Surrogate-model predictions

ML-predicted HSE06 gives a boron–lithium defect pair (B(Si)–Li(i)) in zinc-blende SiGe (space group No. 216) (ordered mixed crystal) a binding energy (positive if they attract) (between neutral defects) of 1.46 eV.
surrogate HSE06 gives a nickel–phosphorus defect pair (Ni(Al)–P(Al)) in α-aluminum(III) oxide (remark: shallow levels aren't counted) a transition level above valence band (-1/-3) of 6.42 eV.
ML-estimated HSE06 predicts that a phosphorus–scandium defect pair (P(Al)–Sc(Al)) in 2H-aluminium nitride (remark: shallow levels aren't counted) has a transition level above valence band (+2/0) of 3.76 eV.
ML-estimated HSE06 gives O on Ti's site next to Ta on Ti's site in anatase TiO2 (space group I41/amd) a binding energy (positive if they attract) (between neutral defects) of 0.69 eV.
ML-predicted HSE06 gives a hafnium–silicon defect pair (Hf(Cd)–Si(Te)) in zinc-blende cadmium(II) telluride a binding energy (positive if they attract) (between neutral defects) of 3.1 eV.
ML-HSE06 gives a scandium–titanium defect pair (Sc(Si)–Ti(Si)) in beta-trisilicon tetranitride (remark: shallow levels aren't counted) a transition level above valence band (-2/-3) of 5.77 eV.
ML-predicted HSE06 predicts that a phosphorus–selenium defect pair (P(Zn)–Se(Te)) in cubic zinc telluride (remark: shallow levels aren't counted) has a transition level above valence band (+1/-1) of 1.22 eV.
surrogate HSE06 predicts that a calcium–fluorine defect pair (Ca(Si)–F(i)) in α-quartz silicon(IV) oxide (remark: shallow levels aren't counted) has a transition level below conduction band (-2/-3) of 3.33 eV.
estimated HSE06 predicts that a germanium–platinum defect pair (Ge(Si)–Pt(C)) in 4H-carborundum (remark: shallow levels aren't counted) has a transition level below conduction band (+4/+3) of 3.09 eV.
ML-predicted HSE06 gives a lithium–niobium defect pair (Li(In)–Nb(In)) in zinc-blende indium monophosphide (space group No. 216) (remark: shallow levels aren't counted) a transition level above valence band (0/-1) of 1.28 eV.
ML-predicted HSE06 predicts that Ag on Si's site next to Ga on Si's site in diamond cubic Si (space group Fd-3m) (remark: shallow levels aren't counted) has a transition level below conduction band (0/-1) of 0.48 eV.
ML-estimated r²SCAN gives Te migration by the interstitial mechanism in In2O3 (space group Ia-3) (bixbyite, charge 0) a migration barrier of 1.29 eV.